compound & functional & remark & E-modulus [GPa] \\
\hline
B$_{39}$Co$_{31}$Fe$_{30}$ amorphous alloy & ML-DFT-r2SCAN & a learned potential made the glass; the modulus is about 15% above a fully relaxed glass's & 223 \\
amorphous Lu71Ta21La8 oxide & ML-r2SCAN+rVV10 & a learned potential made the glass & 114 \\
amorphous Ge21Sn8Te57Se14 & ML-r2SCAN+rVV10 & a learned potential made the glass & 21.0 \\
a-P$_{0.8}$Mg$_{0.2}$ & ML-DFT-r2SCAN & a learned potential made the glass; the modulus is about 15% above a fully relaxed glass's & 54 \\
melt-quenched amorphous 39.9In₂O₃-29.4ZnO-16.8GeO₂-14SnO₂ (mol%) & ML-r2SCAN+rVV10 & a learned potential made the glass & 104 \\
amorphous As13Se75Si12 & ML-r2SCAN+rVV10 & a learned potential made the glass & 12.4 \\
amorphous Na56Sb9Te28Se7 & ML-r2SCAN+rVV10 & a learned potential made the glass & 25.6 \\
a-Zn$_{0.74}$Ti$_{0.26}$O$_{1.26}$ & ML-r2SCAN+rVV10 & a learned potential made the glass & 96 \\
a-S$_{10}$Te$_{38}$Zr$_{52}$ & ML-r2SCAN+rVV10 & a learned potential made the glass & 63 \\
a-Hf$_{0.72}$Al$_{0.19}$Ge$_{0.09}$O$_{1.905}$ & ML-r2SCAN+rVV10 & a learned potential made the glass & 146 \\
amorphous Ag46Se17Te37 & ML-r2SCAN+rVV10 & a learned potential made the glass & 33.9 \\
a-As$_{45}$P$_{23}$Se$_{32}$ & ML-r2SCAN+rVV10 & a learned potential made the glass & 20.8 \\
amorphous Sn35In29Si21Y15 oxide & ML-r2SCAN+rVV10 & a learned potential made the glass & 105 \\
amorphous Si43Na23P17Co17 oxide & ML-r2SCAN+rVV10 & a learned potential made the glass & 52.2 \\
B$_{34}$W$_{66}$ amorphous alloy & ML-DFT-r2SCAN & a learned potential made the glass; the modulus is about 15% above a fully relaxed glass's & 293 \\
a-Si$_{0.53}$Zn$_{0.29}$Ge$_{0.1}$In$_{0.08}$O$_{1.67}$ & ML-r2SCAN+rVV10 & a learned potential made the glass & 69 \\
a-P$_{16}$S$_{23}$Si$_{12}$Te$_{49}$ & ML-r2SCAN+rVV10 & a learned potential made the glass & 17.0 \\
B$_8$Co$_{14}$Ga$_{24}$Ti$_{54}$ amorphous alloy & ML-DFT-r2SCAN & a learned potential made the glass; the modulus is about 15% above a fully relaxed glass's & 122 \\
Ca$_{73}$Ni$_{10}$Ti$_{17}$ amorphous alloy & ML-DFT-r2SCAN & a learned potential made the glass; the modulus is about 15% above a fully relaxed glass's & 20.7 \\
a-Al$_{0.71}$La$_{0.29}$O$_{1.5}$ & ML-r2SCAN+rVV10 & a learned potential made the glass & 109 \\
amorphous Si49P32Al19 oxide & ML-r2SCAN+rVV10 & a learned potential made the glass & 63 \\
amorphous Ga57Fe22B17Zr4 & ML-DFT-r2SCAN & a learned potential made the glass; the modulus is about 15% above a fully relaxed glass's & 104 \\
amorphous Ti80Si20 oxynitride with 22% N & ML-r2SCAN+rVV10 & a learned potential made the glass & 133 \\
a-Te$_{0.62}$Ge$_{0.25}$Si$_{0.13}$O$_2$ & ML-r2SCAN+rVV10 & a learned potential made the glass & 50.3 \\
a-AlBaHfSiO$_x$N$_y$ (Al:Ba:Hf:Si = 59:17:15:9, O:N = 72:28) & ML-r2SCAN+rVV10 & a learned potential made the glass & 116 \\
a-B$_{41}$Ir$_{13}$Ti$_{46}$ & ML-DFT-r2SCAN & a learned potential made the glass; the modulus is about 15% above a fully relaxed glass's & 214 \\
a-Si$_{0.6}$Zr$_{0.4}$O$_2$ & ML-r2SCAN+rVV10 & a learned potential made the glass & 78 \\
amorphous In58Nb29Ti13 oxide & ML-r2SCAN+rVV10 & a learned potential made the glass & 99 \\
a-Se$_{0.8}$Ga$_{0.2}$ & ML-r2SCAN+rVV10 & a learned potential made the glass & 18.4 \\
a-Bi$_{10}$Fe$_{49}$P$_{41}$ & ML-DFT-r2SCAN & a learned potential made the glass; the modulus is about 15% above a fully relaxed glass's & 102 \\
a-AlHfScO$_x$N$_y$ (Al:Hf:Sc = 50:39:11, O:N = 88:12) & ML-r2SCAN+rVV10 & a learned potential made the glass & 155 \\
melt-quenched amorphous 82.4MgO-11.2La₂O₃-6.5Y₂O₃ (mol%) & ML-r2SCAN+rVV10 & a learned potential made the glass & 106 \\